# A fitted model's guesses for known or invented materials

## Au4GeP10 in R3m
ML-DFT-r2SCAN results
estimated bandgap: 0.00 eV